Estimates for ideal, clean interfaces

Q: What does ML-estimated r2SCAN+rVV10 give for I41/amd BaCu2O2(001) on F-43m CdS(100)?
A: The work of separation is 1.4 J/m².

Q: What does ML-estimated r2SCAN+rVV10 give for Co2Si(101) grown on CaAl4O7(100) (remark: this method failed a lab check: work of separation)?
A: The work of separation is 1.1 J/m².

Q: What does ML-estimated r2SCAN+rVV10 give for AuSn(10-11) grown on TiPtSn(100) (remark: this method failed a lab check: work of separation)?
A: The work of separation is 2.1 J/m².

Q: What does ML-estimated r2SCAN+rVV10 give for Ta2Si(101) grown on Pt2Si(101)?
A: The work of separation is 3.6 J/m².

Task: estimate the ML-estimated r2SCAN+rVV10 result for Mg3Sb2(0001) grown on YCuS2(001).
Answer: work of separation 0.7 J/m²

Q: What does ML-estimated r2SCAN+rVV10 give for Rh(111) grown on Nb6C5(021)?
A: The work of separation is 4 J/m².

Task: estimate the ML-estimated r2SCAN+rVV10 result for Nb(110) grown on MgB2(0001).
Answer: work of separation 7 J/m²

Q: What does ML-estimated r2SCAN+rVV10 give for YMg(110) grown on TiN(100)?
A: The work of separation is 1.9 J/m².

Q: What does ML-estimated r2SCAN+rVV10 give for Pbam Y4C5(110) on Pm-3m SrMg(110)?
A: The work of separation is 1.5 J/m².

Q: What does ML-estimated r2SCAN+rVV10 give for NiSb(10-10) grown on Ti3AlN(100)?
A: The work of separation is 2 J/m².

Q: What does ML-estimated r2SCAN+rVV10 give for cubic TaN(100) grown on ZrTe2(0001)?
A: The work of separation is 1 J/m².

Task: estimate the ML-estimated r2SCAN+rVV10 result for TiAl3(101) grown on LuVO4(110) (remark: this method failed a lab check: work of separation).
Answer: work of separation 1.9 J/m²

Q: What does ML-estimated r2SCAN+rVV10 give for ThSe(100) grown on FeAl3Si2(001)?
A: The work of separation is 2.2 J/m².

Task: estimate the ML-estimated r2SCAN+rVV10 result for CuAl2(211) grown on Tc(0001).
Answer: work of separation 4.1 J/m²

Task: estimate the ML-estimated r2SCAN+rVV10 result for Ti5Se4(100) grown on NiTe2(0001).
Answer: work of separation 0.5 J/m²

Q: What does ML-estimated r2SCAN+rVV10 give for Ni(100) grown on CaPtF6(01-12) (remark: this method failed a lab check: work of separation)?
A: The work of separation is 1 J/m².